Machine-learning estimates, not calculations

crystal & theory & remark & work of separation [J/m^2] \\
\hline
P4/mbm Ta3B2(111) on Im-3m Li(100) & ML-estimated r²SCAN+rVV10 & - & 2.4 \\
Ti$_5$Si$_3$ (10$\bar{1}$0) deposited on DyH$_2$ (110) & ML-estimated r²SCAN+rVV10 & - & 2.4 \\
Sr(001) on WSi2(110) (molybdenum disilicide structure) & ML-estimated r²SCAN+rVV10 & this method has passed no lab check, and failed one on pairs that react & 1.7 \\
Ag$_2$SiS$_3$ (10$\bar{1}$) deposited on SrY$_2$O$_4$ (100) & ML-estimated r²SCAN+rVV10 & - & 0.8 \\